Provenance: each value below was estimated by a machine-learned model emulating the named method, and none was calculated or measured. Some random noise has been added.

ML-predicted r2SCAN segregation energy (negative when the best interface site is more stable than a site inside the semiconductor) for substitutional tellurium at the plane of contact between Al0.8Y0.2O1.5 and Ge (001) (remark: an idealized interface; a learned potential made the glass): about -1.5 eV.
The ML-predicted r2SCAN result for the interfacial segregation energy of an interface between ZrPt3 (relaxed from COD 1522858) and Si (111) containing one vanadium atom in an interstitial position (remark: an idealized interface) is -1.7 eV.
Estimated best-site segregation energy for aluminum substituting for Si at the interface of TiSb on SiGe (001) (remark: an idealized interface) (ML-predicted r2SCAN): -1.00 eV.
The table lists the ML-predicted r2SCAN interface segregation energy for the silver interstitial at the interface between PtAl2 and Ge (001) (remark: an idealized interface) as about -1.83 eV.
When interstitial manganese where TiIr (relaxed from COD 1523519) meets Ge (001) (remark: an idealized interface) is treated with ML-predicted r2SCAN, the solute segregation energy (energy with the dopant at its preferred interface site less that with it in the semiconductor) is -1.6 eV.
Here the energy of segregation (dopant at the optimal interface site minus dopant in the semiconductor) for the S_i defect at the plane of contact between Dy0.6Hf0.4O1.7 and SiGe3 (001) (remark: an idealized interface; a learned potential made the glass) is given by ML-predicted r2SCAN as -2.5 eV.
